# Learned estimates of DFT results for materials that may not exist (not simulated directly)

ML-r²SCAN+rVV10 with HSE06 band edges gives monolayer arsenene on Ru(11-20) (remark: this method failed a lab check) an Ec − EF at the interface of 1.05 eV.
ML-r²SCAN+rVV10 with HSE06 band edges gives 1L MoSe2 on a HfN(100) electrode (remark: this method failed a lab check) an Ec − EF at the interface of 0.45 eV.
ML-r²SCAN+rVV10 with HSE06 band edges gives 1L PtTe2 on an Os(0001) electrode (remark: this method failed a lab check) an Ec − EF at the interface of 1.02 eV.
ML-r²SCAN+rVV10 with HSE06 band edges gives monolayer SnO on graphite (remark: this method failed a lab check) an Ec − EF at the interface of 2.38 eV.
ML-r²SCAN+rVV10 with HSE06 band edges gives 1L WSSe (Se side down) on a Sb(0001) electrode (remark: this method failed a lab check) an Ec − EF at the interface of 0.78 eV.
ML-r²SCAN+rVV10 with HSE06 band edges gives 1L GaSe on a Cr(110) electrode (remark: this method failed a lab check) an Ec − EF at the interface of 0.93 eV.
ML-r²SCAN+rVV10 with HSE06 band edges gives monolayer ZrSe2 on Y(0001) (remark: this method failed a lab check) an Ec − EF at the interface of 0.27 eV.
ML-r²SCAN+rVV10 with HSE06 band edges predicts that 1L GaTe on an Ag(110) electrode (remark: this method failed a lab check) has an Ec − EF at the interface of 0.39 eV.
ML-r²SCAN+rVV10 with HSE06 band edges gives 1L WS2 on an IrTe2 electrode (remark: this method failed a lab check) an Ec − EF at the interface of 1.10 eV.
ML-r²SCAN+rVV10 with HSE06 band edges gives 1L InSe on an Ir(110) electrode (remark: this method failed a lab check) an Ec − EF at the interface of 0.70 eV.
ML-r²SCAN+rVV10 with HSE06 band edges gives 1L Bi2Te3 on a TiSe2 electrode (remark: this method failed a lab check) an Ec − EF at the interface of 0.26 eV.
ML-r²SCAN+rVV10 with HSE06 band edges gives 1L HfS2 on an As(0001) electrode (remark: this method failed a lab check) an Ec − EF at the interface of 0.24 eV.
ML-r²SCAN+rVV10 with HSE06 band edges predicts that 1L ZrS2 on a Pd(100) electrode (remark: this method failed a lab check) has an Ec − EF at the interface of 0.63 eV.
ML-r²SCAN+rVV10 with HSE06 band edges gives 1L MoSSe (S side down) on a Pb(111) electrode (remark: this method failed a lab check) an Ec − EF at the interface of 0.24 eV.
ML-r²SCAN+rVV10 with HSE06 band edges predicts that monolayer WSSe (S side down) on PdTe2 (remark: this method failed a lab check) has an Ec − EF at the interface of 0.77 eV.
ML-r²SCAN+rVV10 with HSE06 band edges gives 1L PdS2 on a Rh(100) electrode (remark: this method failed a lab check) an Ec − EF at the interface of 0.78 eV.
ML-r²SCAN+rVV10 with HSE06 band edges gives monolayer HfS2 on Ga(010) (remark: this method failed a lab check) an Ec − EF at the interface of 0.30 eV.
ML-r²SCAN+rVV10 with HSE06 band edges gives 1L WSSe (S side down) on a Cu3Au(111) electrode (remark: this method failed a lab check) an Ec − EF at the interface of 0.47 eV.
ML-r²SCAN+rVV10 with HSE06 band edges gives 1L ZrS2 on a ZrSiTe electrode (remark: this method failed a lab check) an Ec − EF at the interface of 0.29 eV.
ML-r²SCAN+rVV10 with HSE06 band edges gives 1L Sb2Te3 on a Ru(0001) electrode (remark: this method failed a lab check) an Ec − EF at the interface of -0.26 eV.
ML-r²SCAN+rVV10 with HSE06 band edges gives 1L GeSe on a NiSi2(110) electrode (remark: this method failed a lab check) an Ec − EF at the interface of 1.09 eV.
ML-r²SCAN+rVV10 with HSE06 band edges gives 1L HfSe2 on a TaC(100) electrode (remark: this method failed a lab check) an Ec − EF at the interface of 0.19 eV.
ML-r²SCAN+rVV10 with HSE06 band edges predicts that 1L MoTe2 on a graphite electrode (remark: this method failed a lab check) has an Ec − EF at the interface of 0.85 eV.
ML-r²SCAN+rVV10 with HSE06 band edges gives 1L PbI2 on an In(001) electrode (remark: this method failed a lab check) an Ec − EF at the interface of -0.20 eV.